# ML estimates for materials that may not exist (not calculations)

the largely disordered Re3Ca/amorphous ZrO2 interface, interfacial oxygen 4.5 nm⁻² was studied in ML-r2SCAN (remark: a learned potential made the glass; this method failed a lab check), where its Φm,eff equals 3.64 eV.
Within ML-r2SCAN, the Mo3Nb/amorphous Al2O3 interface (remark: a learned potential made the glass; this method failed a lab check) is found to have a Φm,eff of 3.95 eV.
crystalline Ti3AlN4 on amorphous ZrO2 with 4.5 O/nm² between them was studied in ML-r2SCAN (remark: a learned potential made the glass; this method failed a lab check), where its Φm,eff equals 4.56 eV.
Within ML-r2SCAN, SbSr on amorphous Al2O3 with 4.5 O/nm² between them (remark: a learned potential made the glass; this method failed a lab check) is found to have a Φm,eff of 4.03 eV.
Within ML-r2SCAN, the Ir3Sn/amorphous Al2O3 interface (remark: a learned potential made the glass; this method failed a lab check) is found to have a Φm,eff of 4.67 eV.
the crystalline Ir3Ru/amorphous HfO2 interface, interfacial oxygen 7 nm⁻² was studied in ML-r2SCAN (remark: a learned potential made the glass; this method failed a lab check), where its Φm,eff equals 6.01 eV.
Al3Sn on amorphous HfO2 was studied in ML-r2SCAN (remark: a learned potential made the glass; this method failed a lab check), where its Φm,eff equals 3.52 eV.
Within ML-r2SCAN, the largely disordered BeTi/amorphous ZrO2 interface, interfacial oxygen 2 nm⁻² (remark: a learned potential made the glass; this method failed a lab check) is found to have a Φm,eff of 3.61 eV.
Within ML-r2SCAN, the largely disordered Zn3Os/amorphous SiO2 interface (remark: a learned potential made the glass; this method failed a lab check) is found to have a Φm,eff of 3.94 eV.
the BeW/amorphous HfO2 interface was studied in ML-r2SCAN (remark: a learned potential made the glass; this method failed a lab check), where its Φm,eff equals 3.76 eV.
the crystalline Hf3ZrC4/amorphous HfSiO4 interface was studied in ML-r2SCAN (remark: a learned potential made the glass; this method failed a lab check), where its Φm,eff equals 4.79 eV.
Within ML-r2SCAN, the ZrNi/amorphous Al2O3 interface, interfacial oxygen 2 nm⁻² (remark: a learned potential made the glass; this method failed a lab check) is found to have a Φm,eff of 3.77 eV.